Surrogate-model predictions

We ran estimated r2SCAN+rVV10 on Cmcm TiSi2(001) on R-3m RbHoO2(10-11) (remark: this method failed a lab check: work of separation) and found that its ideal work of separation (W_sep) is 0.72 J m⁻².

We ran estimated r2SCAN+rVV10 on a hexagonal NbGe2(0001)/orthorhombic ZnO2H2(010) stack (remark: this method failed a lab check: work of separation) and found that its ideal work of separation (W_sep) is 1.57 J m⁻².

We ran estimated r2SCAN+rVV10 on a rhombohedral InBO3(10-11)/orthorhombic MgSiN2(010) stack and found that its ideal work of separation (W_sep) is 1.7 J m⁻².

When a cubic Fe(111)/orthorhombic HfTe5(010) stack is calculated with estimated r2SCAN+rVV10, the ideal work of separation (W_sep) is 1.38 J m⁻².